Surrogate-model predictions

Task: estimate the estimated r²SCAN+rVV10 result for Y(0001) on TaSi2(0001) (C40 structure) (remark: this method has passed no lab check, and failed one on pairs that react).
Answer: work of separation 3.4 J/m²

Q: What does estimated r²SCAN+rVV10 give for Fe (110) in contact with LaInO3 (010) (remark: this method failed a lab check: a work of adhesion's change between two substrates)?
A: The work of separation is 2.4 J/m².